ML-HSE06 predicts that In on Cd's site in Cd2SeS (P3m1) (remark: further charges may be stable) has a (1+/0) level relative to the valence band maximum of 1.71 eV.

ML-r²SCAN with HSE06 band edges predicts that Al/ZnO(10-10) (remark: this method failed a lab check) has an E_c − E_F at the interface of -0.45 eV.

ML-r²SCAN+U and HSE06 predicts that MnMg3O4 (Pmn21, #31) has an ε_∞ of 2.99.

ML-r2SCAN gives KSb (P-1, #2) an E_f of -0.55 eV atom⁻¹.